Predictions of a model fitted to DFT for real and hypothetical materials (not simulated directly)

| Crystal | Symmetry | Case | Functional | Formation energy [eV] |
|---|---|---|---|---|
| ZrAgAl | No. 38 | neutral Al vacancy, in the aluminum-rich limit | ML-r2SCAN | 2.44 |
| BaCuTa | No. 194 | neutral Ta vacancy, in the tantalum-rich limit | ML-r2SCAN+rVV10 | 1.53 |
| Ba₃GdRu₂O₉ | No. 15 | neutral O vacancy, in the oxygen-rich limit | ML-r2SCAN | 3.67 |
| Na2ZnSiSe4 | I-4 | neutral Si vacancy, Si-rich | ML-r2SCAN | 3.72 |
| magnesium hafnate | No. 36 | neutral O vacancy, in the oxygen-rich limit | ML-r2SCAN | 6.95 |
| Ca5Hf2N6 | P-1 | neutral N vacancy, N-rich | ML-r2SCAN | 3.37 |
| Y₃Pd₄Ge₄ | No. 71 | neutral Y vacancy, in the yttrium-rich limit | ML-r2SCAN | 4.12 |
| SrIrS₃ | No. 15 | neutral Ir vacancy, in the iridium-rich limit | ML-r2SCAN | 1.28 |
| K2ZnCl2F2 | I4/mmm | neutral K vacancy, K-rich | ML-r2SCAN | 5.85 |
| Mg₅Si₃ | No. 140 | neutral Mg vacancy, in the magnesium-rich limit | ML-r2SCAN | 0.72 |
| orthorhombic Ni₄Nb₂O₉ | No. 60 | neutral O vacancy, in the oxygen-rich limit | ML-r2SCAN | 4.75 |
| TiNb₃N₆ | No. 11 | neutral N vacancy, in the nitrogen-rich limit | ML-r2SCAN | 0.37 |
| NiRh₃Ge | No. 63 | neutral Ge vacancy, in the germanium-rich limit | ML-r2SCAN | 3.05 |
| CdCuAgGeSe₄ | No. 156 | neutral Se vacancy, in the selenium-rich limit | ML-r2SCAN | 1.14 |
| yttrium orthoarsenate | No. 14 | neutral O vacancy, in the oxygen-rich limit | ML-r2SCAN | 2.43 |
| Sr₂Ga₃Bi₂O₁₂ | No. 10 | neutral Sr vacancy, in the strontium-rich limit | ML-r2SCAN | 10.23 |